# Machine-learning estimates for known or invented materials (not first-principles results)

[ML-DFT-r2SCAN] Os15SiGe4 (P4/mmm): rigidity modulus = 153 GPa
[ML-DFT-r2SCAN] Sc2Rh4InTi (P4/mmm): rigidity modulus = 62 GPa
[ML-r²SCAN+rVV10] Sc6HgTe8 (P-3): rigidity modulus = 25.9 GPa
[ML-DFT-r2SCAN] GaCuPtCo (F-43m): rigidity modulus = 56 GPa
[ML-r²SCAN+rVV10] Hg3As4O8 (R3m): rigidity modulus = 12.1 GPa
[ML-r²SCAN+rVV10] ZrY14MgOS15 (P4/mmm): rigidity modulus = 56 GPa
[ML-DFT-r2SCAN] HfSi17N24 (Pm): rigidity modulus = 126 GPa
[ML-r²SCAN+rVV10] V4LaSr3 (Cmmm): rigidity modulus = 12.9 GPa